orthorhombic BeHfTe in Cmcm, orthorhombic
functional: ML-DFT-r2SCAN
remark: without LO-TO splitting
highest-frequency Γ mode without LO–TO splitting: 572 cm^-1

orthorhombic Ba2NiS5Zr in Cmc21, orthorhombic
functional: ML-r2SCAN+rVV10
remark: without LO-TO splitting
highest-frequency Γ mode without LO–TO splitting: 363 cm^-1

rhombohedral In9NiO16W in R3, rhombohedral
functional: ML-DFT-r2SCAN
remark: without LO-TO splitting
highest-frequency Γ mode without LO–TO splitting: 653 cm^-1

monoclinic CuFr5Sb2 in Cm, monoclinic
functional: ML-r2SCAN+rVV10
remark: without LO-TO splitting
highest-frequency Γ mode without LO–TO splitting: 202 cm^-1

trigonal Bi5Ge2Pt3Se2 in P31m, trigonal
functional: ML-r2SCAN+rVV10
remark: without LO-TO splitting
highest-frequency Γ mode without LO–TO splitting: 215 cm^-1

monoclinic Co14LaSb8 in Cm, monoclinic
functional: ML-DFT-r2SCAN
remark: without LO-TO splitting
highest-frequency Γ mode without LO–TO splitting: 276 cm^-1

monoclinic F2O4Sr in C2/m, monoclinic
functional: ML-r2SCAN+rVV10
remark: without LO-TO splitting
highest-frequency Γ mode without LO–TO splitting: 1329 cm^-1

monoclinic FeInLi2O4 in C2/c, monoclinic
functional: ML-r2SCAN+U
remark: without LO-TO splitting
highest-frequency Γ mode without LO–TO splitting: 614 cm^-1

tetragonal GeInLiS4 in I-4, tetragonal
functional: ML-DFT-r2SCAN
remark: without LO-TO splitting
highest-frequency Γ mode without LO–TO splitting: 408 cm^-1

Ca9La2Ti12O36 in Cm
functional: ML-DFT-r2SCAN
remark: without LO-TO splitting
highest-frequency Γ mode without LO–TO splitting: 831 cm^-1

rhombohedral CuFe6PS12 in R3, rhombohedral
functional: ML-r2SCAN+rVV10
remark: without LO-TO splitting
highest-frequency Γ mode without LO–TO splitting: 469 cm^-1

orthorhombic AsB5Ba3O14Zn in Pmn21, orthorhombic
functional: ML-DFT-r2SCAN
remark: without LO-TO splitting
highest-frequency Γ mode without LO–TO splitting: 1416 cm^-1

orthorhombic OTe3Zn4 in Pmn21, orthorhombic
functional: ML-r2SCANh
remark: without LO-TO splitting
highest-frequency Γ mode without LO–TO splitting: 425 cm^-1

monoclinic As2S9Te6 in P2/c, monoclinic
functional: ML-r2SCAN+rVV10
remark: without LO-TO splitting
highest-frequency Γ mode without LO–TO splitting: 376 cm^-1

orthorhombic BiW in Pnma, orthorhombic
functional: ML-DFT-r2SCAN
remark: without LO-TO splitting
highest-frequency Γ mode without LO–TO splitting: 229 cm^-1

tetragonal BBr17Cs4Zr6 in I4mm, tetragonal
functional: ML-r2SCAN+rVV10
remark: without LO-TO splitting
highest-frequency Γ mode without LO–TO splitting: 546 cm^-1

rhombohedral Be2Se3Zn in R3m, rhombohedral
functional: ML-DFT-r2SCAN
remark: without LO-TO splitting
highest-frequency Γ mode without LO–TO splitting: 552 cm^-1

tetragonal BaCo2Sn2 in I4/mmm, tetragonal
functional: ML-DFT-r2SCAN
remark: without LO-TO splitting
highest-frequency Γ mode without LO–TO splitting: 216 cm^-1

LaRhAs in I41md
functional: ML-DFT-r2SCAN
remark: without LO-TO splitting
highest-frequency Γ mode without LO–TO splitting: 236 cm^-1

monoclinic Na2O7W2 in C2/m, monoclinic
functional: ML-DFT-HSE06
remark: without LO-TO splitting
highest-frequency Γ mode without LO–TO splitting: 1035 cm^-1

U5Tl10Br18Cl12 in P21/c
functional: ML-r2SCAN+U
remark: without LO-TO splitting
highest-frequency Γ mode without LO–TO splitting: 268 cm^-1

monoclinic Hg3S2Se in Cc, monoclinic
functional: ML-r2SCAN+rVV10
remark: without LO-TO splitting
highest-frequency Γ mode without LO–TO splitting: 270 cm^-1

orthorhombic Ir7N2RhSr2 in Immm, orthorhombic
functional: ML-r2SCAN+rVV10
remark: without LO-TO splitting
highest-frequency Γ mode without LO–TO splitting: 644 cm^-1

tetragonal SnTe4Tl2Zr in I-42m, tetragonal
functional: ML-HSEsol
remark: without LO-TO splitting
highest-frequency Γ mode without LO–TO splitting: 207 cm^-1

orthorhombic CuS2SbSeSr in Cmcm, orthorhombic
functional: ML-DFT-r2SCAN
remark: without LO-TO splitting
highest-frequency Γ mode without LO–TO splitting: 282 cm^-1

monoclinic Cu2MgO5Si in C2/m, monoclinic
functional: ML-r2SCAN+U
remark: without LO-TO splitting
highest-frequency Γ mode without LO–TO splitting: 982 cm^-1

triclinic Co8K5S10 in P1, triclinic
functional: ML-r2SCANh
remark: without LO-TO splitting
highest-frequency Γ mode without LO–TO splitting: 375 cm^-1

tetragonal Br4Rb2S in I4/mmm, tetragonal
functional: ML-r2SCAN+rVV10
remark: without LO-TO splitting
highest-frequency Γ mode without LO–TO splitting: 270 cm^-1

orthorhombic AcGaN2 in Pna21, orthorhombic
functional: ML-DFT-r2SCAN
remark: without LO-TO splitting
highest-frequency Γ mode without LO–TO splitting: 664 cm^-1

ErSnO3Cl in C2/m
functional: ML-r2SCANh
remark: without LO-TO splitting
highest-frequency Γ mode without LO–TO splitting: 717 cm^-1

orthorhombic CrO5SnY in P212121, orthorhombic
functional: ML-r2SCAN+U
remark: without LO-TO splitting
highest-frequency Γ mode without LO–TO splitting: 754 cm^-1

orthorhombic IrMg3Rh2Ta3 in Pmm2, orthorhombic
functional: ML-DFT-r2SCAN
remark: without LO-TO splitting
highest-frequency Γ mode without LO–TO splitting: 321 cm^-1